# Surrogate-model predictions for real and hypothetical materials (not simulated directly)

ML-HSE06 predicts that TiGaBi8PtO17 (Pbam) has a predicted band gap of 1.48 eV. ML-HSE06 predicts that CsNaCaSiS4 (I212121) has a predicted band gap of 4.10 eV. ML-HSE06 predicts that YCoF5 (Pmmn) has a predicted band gap of 5.12 eV. ML-HSE06 gives BaBiAuTe3 (P21/m) a predicted band gap of 0.95 eV. ML-HSE06 predicts that Li12MnO7 (R-3m) has a predicted band gap of 4.34 eV. ML-HSE06 gives Zn2S3 (Pna21) a predicted band gap of 3.02 eV. ML-HSE06 gives Sr7Bi2O12 (Cm) a predicted band gap of 2.98 eV. ML-HSE06 gives InYP2Se6 (P21) a predicted band gap of 1.84 eV. ML-HSE06 gives GdYO2(OH)2 (Pm) a predicted band gap of 5.63 eV. ML-HSE06 predicts that Ba5As2O2 (Ima2) has a predicted band gap of 1.69 eV. ML-DD-r2SCANH with spin-orbit coupling gives Li5YS4 (P21) a predicted band gap of 4.61 eV. ML-HSE06 predicts that Sc2Al3O8 (P21/m) has a predicted band gap of 0.92 eV. ML-HSE06 gives Sc3AsO6 (P3) a predicted band gap of 4.03 eV. ML-HSE06 gives Y4SiAs2S (P2/m) a predicted band gap of 0.00 eV. ML-HSE06 predicts that WMoN4 (P212121) has a predicted band gap of 1.28 eV. ML-HSE06+D3 gives VS2Se7 (P-1) a predicted band gap of 1.49 eV. ML-G0W0 with spin-orbit coupling predicts that Mg8GaTe6S3 (P1) has a predicted band gap of 1.75 eV. ML-HSE06 predicts that Na3CuTe2 (Ibam) has a predicted band gap of 2.28 eV. an ML model of an optimally tuned hybrid with spin-orbit coupling predicts that InGa4N5 (I-4) has a predicted band gap of 2.53 eV. ML-HSE06 predicts that Ba2SrZr2CuO8 (I4mm) has a predicted band gap of 3.05 eV. ML-HSE06 predicts that BaCr(VO4)2 (C2/m) has a predicted band gap of 2.34 eV. ML-HSE06 gives In2SnGePb3Cl12 (C2/m) a predicted band gap of 2.88 eV. ML-HSE06 predicts that C8H10N6O5 (P21) has a predicted band gap of 3.81 eV. ML-HSE06 gives Ta7ZnSi7At2Ir7 (P-42m) a predicted band gap of 0.44 eV.